* InPbNpO5 (space group C2/c): ML-HSE06 predicted E<sub>gap</sub> 2.77 eV
* rhombohedral Ba<sub>6</sub>LaY(BO<sub>3</sub>)<sub>6</sub> (space group #148): ML-DD-r2SCANH with spin-orbit coupling predicted E<sub>gap</sub> 7.98 eV
* Cu2TlInS4 (space group I-4): ML-DD-r2SCANH with spin-orbit coupling predicted E<sub>gap</sub> 0.52 eV
* triclinic K<sub>10</sub>Co<sub>4</sub>O<sub>9</sub> (space group #1): ML-HSE06 predicted E<sub>gap</sub> 2.97 eV
* monoclinic Cs<sub>3</sub>BiCd<sub>2</sub>O<sub>6</sub> (space group #12): ML-HSE06 predicted E<sub>gap</sub> 2.32 eV
* rhombohedral Ir<sub>2</sub>GeAs<sub>2</sub> (space group #160): ML-HSE06 predicted E<sub>gap</sub> 0.00 eV
* triclinic KMn<sub>2</sub>RuBr<sub>8</sub> (space group #2): ML-HSE06 predicted E<sub>gap</sub> 1.21 eV
* Ba2Ga4TeO11 (space group Pca21): ML-DD-r2SCANH with spin-orbit coupling predicted E<sub>gap</sub> 6.07 eV